Si23H14O (space group P-1)
functional: ML-r2SCAN + SOC
conduction-band spin-splitting coefficient α: 0.0000 eV Å

LiRa4Bi3O12 (space group Im-3m)
functional: ML-r2SCAN + SOC
conduction-band spin-splitting coefficient α: 0.0000 eV Å

CsCaNpCl6 (space group P-31c)
functional: ML-r2SCAN + SOC
conduction-band spin-splitting coefficient α: 0.0000 eV Å

C15H17AgNi2O2S (space group P-1)
functional: ML-r2SCAN + SOC
conduction-band spin-splitting coefficient α: 0.0000 eV Å

monoclinic RaTaF₇ (space group P2₁/m, No. 11)
functional: ML-r2SCAN + SOC
conduction-band spin-splitting coefficient α: 0.0000 eV Å

orthorhombic C₇H₆ClNSe₄S (space group P2₁2₁2, No. 18)
functional: ML-r2SCAN + SOC
conduction-band spin-splitting coefficient α: 0.0997 eV Å

rhombohedral BaMgV₂GeO₉ (space group R3̄, No. 148)
functional: ML-r2SCAN + SOC
conduction-band spin-splitting coefficient α: 0.0000 eV Å

monoclinic CsZr₂Br₉ (space group P2/c, No. 13)
functional: ML-r2SCAN + SOC
conduction-band spin-splitting coefficient α: 0.0000 eV Å

K2CeSe3 (space group C2/m)
functional: ML-r2SCAN + SOC
conduction-band spin-splitting coefficient α: 0.0000 eV Å

cubic Cs₂AgCeBr₆ (space group Fm3̄m, No. 225)
functional: ML-r2SCAN + SOC
conduction-band spin-splitting coefficient α: 0.0000 eV Å

orthorhombic Rb₃AuSn₄ (space group Pmmn, No. 59)
functional: ML-r2SCAN + SOC
conduction-band spin-splitting coefficient α: 0.0000 eV Å

BiRhF6 (space group C2/m)
functional: ML-r2SCAN + SOC
conduction-band spin-splitting coefficient α: 0.0000 eV Å

triclinic Li₃₀H₃₆N₂O₂ (space group P1̄, No. 2)
functional: ML-r2SCAN + SOC
conduction-band spin-splitting coefficient α: 0.0000 eV Å

tetragonal BiGaTe₃ (space group I4₁/acd, No. 142)
functional: ML-r2SCAN + SOC
conduction-band spin-splitting coefficient α: 0.0000 eV Å

rhombohedral Na₄Li₂Sn₃H₁₈O₁₈ (space group R3̄m, No. 166)
functional: ML-r2SCAN + SOC
conduction-band spin-splitting coefficient α: 0.0000 eV Å

trigonal BGeAsSe (space group P3m1, No. 156)
functional: ML-r2SCAN + SOC
conduction-band spin-splitting coefficient α: 0.1199 eV Å